Estimated by a model fitted to DFT

When the zirconium-selenium pair (Zr_Ga–Se_N) in gallium(III) nitride is calculated with ML-estimated HSE, the binding energy (positive if they attract) (Fermi level at mid-gap) is -0.68 eV. We ran ML-predicted HSE on the sodium-arsenic pair (Na_i–As_Si) in elemental silicon and found that its binding energy (positive if they attract) (between neutral defects) is 0.09 eV. When the tellurium-hafnium pair (Te_O–Hf_Zr) in monoclinic zirconium oxide is calculated with ML-estimated HSE (remark: shallow levels aren't counted), the transition level above valence band (+6/+4) is 0.7 eV. We ran ML-estimated r²SCAN on iron interstitial migration in garnet Y3Al5O12 (q=+2) and found that its migration barrier is 0.73 eV. When La on Sr's site next to S on O's site in tetragonal SrTiO3 in I4/mcm is calculated with ML-HSE, the binding energy (positive if they attract) (La_Sr(+1) + S_O(+2) → La_Sr–S_O(+3)) is -0.18 eV. When the titanium-gallium pair (Ti_Hf–Ga_O) in hafnium zirconate in Pc (chemically ordered alloy) is calculated with ML-estimated HSE (remark: shallow levels aren't counted), the transition level above valence band (-1/-2) is 4.15 eV. We ran surrogate HSE on the fluorine-carbon pair (F_P–C_P) in indium(III) phosphide and found that its binding energy (positive if they attract) (Fermi level at mid-gap) is 0.71 eV. We ran surrogate HSE on the nitrogen-antimony pair (N_i–Sb_Y) in cubic yttrium(III) oxide and found that its binding energy (positive if they attract) (Sb_Y(+2) + N_i(-1) → Sb_Y–N_i(+1)) is 1.45 eV. When the cobalt-selenium pair (Co_i–Se_As) in gallium(III) arsenide is calculated with surrogate HSE (remark: shallow levels aren't counted), the transition level above valence band (+2/0) is 1.21 eV. When the manganese-niobium pair (Mn_i–Nb_Si) in 4H-carborundum is calculated with ML-HSE, the binding energy (positive if they attract) (between neutral defects) is 1.37 eV. We ran surrogate HSE on the nickel-sulfur pair (Ni_i–S_O) in anatase titania and found that its binding energy (positive if they attract) (S_O(+4) + Ni_i(+2) → S_O–Ni_i(+6)) is -0.59 eV. We ran ML-predicted HSE on the niobium-molybdenum pair (Nb_Hf–Mo_Hf) in hafnium dioxide in Pca2_1 and found that its binding energy (positive if they attract) (Mo_Hf(0) + Nb_Hf(+1) → Mo_Hf–Nb_Hf(+1)) is 0.14 eV.